Estimated by a model fitted to DFT

wurtzite GaN (P63mc), Sc on Ga's site next to Si on N's site / estimated HSE06 (remark: shallow levels aren't counted) / transition level ε(0/-) measured from the VBM 1.7 eV
zinc-blende ZnS (F$\bar{4}$3m), F$_{i}$–Cd$_{Zn}$ pair / estimated HSE06 (remark: shallow levels aren't counted) / transition level ε(+/0) measured from the VBM 0.12 eV
monoclinic hafnium(IV) oxide (P2$_1$/c), B$_{Hf}$–Al$_{Hf}$ pair / ML-estimated HSE06 (remark: shallow levels aren't counted) / transition level ε(2-/3-) measured from the VBM 5.53 eV
monoclinic zirconium(IV) oxide, C$_{O}$–Ba$_{Zr}$ pair / estimated HSE06 (remark: shallow levels aren't counted) / transition level ε(2+/-) measured from the VBM 3.34 eV
rutile germanium(IV) oxide (P4$_2$/mnm), Lu$_{Ge}$–As$_{Ge}$ pair / estimated HSE06 (remark: shallow levels aren't counted) / transition level ε(+/0) measured from the VBM 0.32 eV
zinc-blende GaP (F-43m), Li on Ga's site next to interstitial F / estimated HSE06 (remark: shallow levels aren't counted) / transition level ε(-/2-) measured from the VBM 1.38 eV
anatase (titanium(IV) oxide), Ni$_{i}$–Ca$_{Ti}$ pair / ML-estimated HSE06 (remark: shallow levels aren't counted) / transition level ε(0/-) measured from the VBM 2.59 eV
monoclinic ordered Hf$_{0.5}$Zr$_{0.5}$O$_2$ (Pc), Sr$_{Zr}$–La$_{Hf}$ pair, ordered alloy / ML-estimated HSE06 (remark: shallow levels aren't counted) / transition level ε(+/0) measured from the VBM 0.62 eV
α-quartz silicon(IV) oxide (P3$_2$21), Si$_{i}$–F$_{i}$ pair / ML-predicted HSE06 (remark: shallow levels aren't counted) / transition level ε(-/2-) measured from the VBM 7.54 eV
alpha-aluminum(III) oxide (R$\bar{3}$c), Fe$_{Al}$–Be$_{Al}$ pair / estimated HSE06 (remark: shallow levels aren't counted) / transition level ε(0/-) measured from the VBM 1.71 eV
2H-MoS2 (P63/mmc), Hf on Mo's site next to Sr on Mo's site / ML-HSE06 (remark: shallow levels aren't counted) / transition level ε(0/-) measured from the VBM 0.21 eV
hexagonal lanthanum sesquioxide (P$\bar{3}$m1), Mn$_{i}$–In$_{La}$ pair / ML-HSE06 (remark: shallow levels aren't counted) / transition level ε(5+/4+) measured from the VBM 0.9 eV
zinc-blende gallium monoarsenide (F$\bar{4}$3m), Ga$_{i}$–C$_{i}$ pair / ML-HSE06 (remark: shallow levels aren't counted) / transition level ε(+/0) measured from the VBM 0.93 eV
4H-carborundum, Ti$_{Si}$–Sn$_{C}$ pair / estimated HSE06 (remark: shallow levels aren't counted) / transition level ε(0/-) measured from the VBM 2.99 eV
diamond cubic elemental silicon (Fd$\bar{3}$m), Mn$_{i}$–Cu$_{i}$ pair / ML-HSE06 (remark: shallow levels aren't counted) / transition level ε(2+/+) measured from the VBM 0.52 eV
diamond-cubic germanium, C$_{i}$–Sn$_{Ge}$ pair / estimated HSE06 (remark: shallow levels aren't counted) / transition level ε(+/0) measured from the VBM 0.17 eV
monoclinic indium gallium zinc oxide (P2/m), Si$_{Ga}$–Fe$_{Ga}$ pair, ordered alloy / estimated HSE06 (remark: shallow levels aren't counted) / transition level ε(+/0) measured from the VBM 2.33 eV
cubic scandium sesquioxide (Ia$\bar{3}$), C$_{i}$–W$_{Sc}$ pair / estimated HSE06 (remark: shallow levels aren't counted) / transition level ε(+/0) measured from the VBM 3.4 eV
tetragonal strontium titanium trioxide, V$_{Sr}$–Mo$_{Sr}$ pair / ML-HSE06 (remark: shallow levels aren't counted) / transition level ε(+/0) measured from the VBM 1.78 eV